Estimates from a network trained on simulations for materials that may not exist (not calculations).

When P6/mmm TiB<sub>2</sub>(10-12) on an I-42m Cu<sub>2</sub>CdSiTe<sub>4</sub>(001) substrate is calculated with ML-r2SCAN+rVV10 with HSE06 band edges (remark: this method failed a lab check), the electron barrier is 0.63 eV.
We ran ML-HSE06 with spin-orbit coupling where it matters, averaged at 300 K, over all directions on orthorhombic GeP<sub>2</sub> (space group Pnma) (carriers: holes) and found that its mean hole mass in HSE06 is 0.62 mₑ.
When monoclinic Ag<sub>2</sub>InSbS<sub>2</sub>Se<sub>2</sub> (space group C2) is calculated with ML-r2SCAN, without spin-orbit coupling, over all directions, the mean electron effective mass is 0.40 m_e.
When tetragonal CrCoPt<sub>2</sub> (space group P4/mmm) is calculated with ML-r2SCAN, the bulk modulus is 202 GPa.
We ran ML-r2SCAN+rVV10 with HSE06 band edges on R-3m LiPb(10-11) on a Fddd Ag<sub>2</sub>SeO<sub>4</sub>(001) substrate (remark: this method failed a lab check) and found that its electron barrier is 0.12 eV.
When a (11-20)-oriented surface of rhombohedral LiNiP<sub>3</sub>O<sub>9</sub> (space group R3) is calculated with ML-r2SCAN+U+rVV10, the ionization energy is 7.99 eV.
When the (001) surface of Ge3Pt22Ag2In9 (space group C2/m) is calculated with ML-r2SCAN, the work function is 4.85 eV.
We ran ML-r2SCAN+rVV10 with HSE06 band edges on ML SnO supported on Au(100) (remark: this method failed a lab check) and found that its electron barrier is 1.57 eV.
We ran ML-r2SCAN+rVV10 on glassy In<sub>0.76</sub>Si<sub>0.13</sub>Zn<sub>0.11</sub>O<sub>1.51</sub> (remark: a learned potential made the glass) and found that its formation energy is -1.94 eV/atom.
We ran ML-r2SCAN on a (010)-oriented surface of orthorhombic Ag<sub>47</sub>SbS<sub>24</sub> (space group Amm2) (from the bulk band edges) and found that its ionization energy is 5.79 eV.
We ran ML-r2SCAN on Os and Na on each other's sites in Na2OsF7 (space group Pnma) (charge: 0) and found that its energy to exchange two nearby atoms is 4.26 eV.
When rhombohedral KY(SeO<sub>4</sub>)<sub>2</sub> (space group R-3) is calculated with ML-r2SCAN, the hole mass is 8.2 m_e.
We ran ML-r2SCAN on monoclinic Na<sub>2</sub>Sn<sub>6</sub>O<sub>13</sub> (space group C2/m) and found that its mean electron effective mass is 0.33 m_e.
We ran ML-r2SCAN on a (121)-oriented surface of orthorhombic Lu<sub>6</sub>V<sub>16</sub>Cu<sub>15</sub>PtAu<sub>2</sub> (space group Immm) and found that its adsorption energy of CO by r2SCAN is -2.67 eV.
We ran ML-r2SCAN with HSE06's shift on glassy Na<sub>0.57</sub>Si<sub>0.43</sub>O<sub>x</sub>N<sub>y</sub> (N/(N+O) = 0.28) (remark: a learned potential made the glass; this method failed a lab check) and found that its estimated Tauc gap is 4.37 eV.
When hexagonal NaCd<sub>2</sub>SbTe<sub>2</sub> (space group P6<sub>3</sub>/mmc) is calculated with ML-r2SCAN, the bulk modulus is 30.7 GPa.
We ran ML-r2SCAN+rVV10 on a (100)-oriented surface of triclinic C<sub>10</sub>H<sub>11</sub>N<sub>3</sub>O<sub>4</sub> (space group P-1) (from the bulk band edges) and found that its ionization energy is 5.60 eV.
When ML BiOI supported on HfTe<sub>2</sub> is calculated with ML-r2SCAN+rVV10 with HSE06 band edges (remark: this method failed a lab check), the electron barrier is 0.05 eV.
When rhombohedral LaNiGa<sub>2</sub> (space group R-3m) is calculated with ML-r2SCAN, the plasma frequency is 4.08 eV.
When monoclinic YW<sub>2</sub>Te<sub>6</sub> (space group C2/m) is calculated with ML-r2SCAN+U, the estimated band gap is 0.00 eV.
When TaNi2Ga on GaN(10-10) is calculated with ML-r2SCAN with HSE06 band edges (remark: this method failed a lab check), the electron barrier is 0.87 eV.
We ran ML-r2SCAN+rVV10 on amorphous Ta56Ti18Sc18La8 oxide (remark: a learned potential made the glass) and found that its formation energy is -3.28 eV/atom.
When O vacancy in Y2Ge2O7 (space group P-1) is calculated with ML-HSE06 (remark: further charges may be stable), the transition level above valence band (0/-1) is 5.04 eV.
When ML ZrNCl supported on 1T-TaS<sub>2</sub> is calculated with ML-r2SCAN+rVV10, the unrelaxed work of separation is 0.24 J/m².
We ran ML-r2SCAN on rhombohedral Ni<sub>8</sub>Mg<sub>3</sub>Ga<sub>3</sub>Sn<sub>10</sub> (space group R3m) and found that its formation energy is -0.23 eV/atom.
When a (100)-oriented surface of tetragonal Sc<sub>2</sub>HfPt<sub>9</sub> (space group P4/mmm) is calculated with ML-r2SCAN, the work function is 4.71 eV.
We ran ML-r2SCAN+rVV10 on ML ZrNCl supported on Ti<sub>2</sub>CCl<sub>2</sub> and found that its unrelaxed work of separation is 0.23 J/m².
We ran ML-r2SCAN+U on NiGeO3 (space group Pna21) and found that its mean electron effective mass is 0.36 m_e.
We ran ML-r2SCAN on an isolated Ho solute atom in tetragonal Sr (space group I4/mmm) and found that its heat of solution from its element is 0.78 eV.
When a (012)-oriented surface of orthorhombic CaSiO<sub>3</sub> (space group Pnma) is calculated with ML-r2SCAN, the ionization energy is 6.45 eV.
We ran ML-r2SCAN+rVV10 on a (110)-oriented surface of triclinic K<sub>2</sub>MgCaH<sub>2</sub>Cl<sub>4</sub> (space group P1) and found that its surface energy is 0.37 J/m2.
When a-Mg<sub>0.8</sub>P<sub>0.2</sub>O<sub>1.3</sub>/Si is calculated with ML-r2SCAN with hybrid band edges (remark: a learned potential made the glass; this method failed a lab check), the electron barrier is 2.17 eV.